At the ML-r2SCAN+rVV10 with HSE06 band edges level, InN (11-20)/ZnP2 (001) shows a VBM of InN relative to ZnP2 of -0.45 eV.
According to ML-r2SCAN+rVV10 with HSE06 band edges, AgCuS (110)/Bi4Ge3O12 (100), coincidence cell 2 has a VBM of AgCuS relative to Bi4Ge3O12 of 2.60 eV.
According to ML-r2SCAN+rVV10 with HSE06 band edges, P2/c InTaO4(010) on Aea2 Si2CN4(100) has a VBM of InTaO4 relative to Si2CN4 of -1.44 eV.
According to ML-r2SCAN+rVV10 with HSE06 band edges, SnS (100)/K2Se (111) has a VBM of SnS relative to K2Se of 0.27 eV.
According to ML-r2SCAN+rVV10 with HSE06 band edges, Ag2ZnSiO4 (010)/Ba2OTe (001) has a VBM of Ag2ZnSiO4 relative to Ba2OTe of -1.13 eV.
At the ML-r2SCAN+rVV10 with HSE06 band edges level, RbAgO (110)/YPO4 (100) shows a VBM of RbAgO relative to YPO4 of 2.08 eV.
According to ML-r2SCAN+rVV10 with HSE06 band edges, SrSnO3 (010)/MgTe2 (100) has a VBM of SrSnO3 relative to MgTe2 of -2.80 eV.
At the ML-r2SCAN+rVV10 with HSE06 band edges level, GeSe (100)/trigonal GeO2 (01-11), coincidence cell 2 shows a VBM of GeSe relative to GeO2 of 3.49 eV.
At the ML-r2SCAN+rVV10 with HSE06 band edges level, InAs (100)/PbSe (100) shows a VBM of InAs relative to PbSe of 0.05 eV.
At the ML-r2SCAN+rVV10 with HSE06 band edges level, cubic GeTe (100)/ZrSiO4 (100) shows a VBM of GeTe relative to ZrSiO4 of 4.72 eV.
At the ML-r2SCAN+rVV10 with HSE06 band edges level, ZnSb (001)/AgSbF6 (100) shows a VBM of ZnSb relative to AgSbF6 of 2.93 eV.
According to ML-r2SCAN+rVV10 with HSE06 band edges, MgAl2Se4 (0001)/YCrO3 (110) has a VBM of MgAl2Se4 relative to YCrO3 of 0.65 eV.